Estimates for ideal, clean interfaces

| Crystal | Theory | Remark | W_sep [J/m²] |
|---|---|---|---|
| Ta-terminated tungsten carbide-type TaN (10−11) with a Ca (111) overlayer | surrogate r2SCAN+rVV10 | this method has passed no lab check, and failed one on pairs that react | 2.3 |
| P-62m Pd2Ge (11-21) on R-3m CuRhO2 (10-14) | surrogate r2SCAN+rVV10 | this method failed a lab check: work of separation | 1.9 |